Approximate values from a learned model for possibly hypothetical materials.

Fe2TeO4 [Pnma]; ML-r²SCAN; K: 99 GPa
CrGa5 [Cmmm]; ML-r²SCAN; K: 72 GPa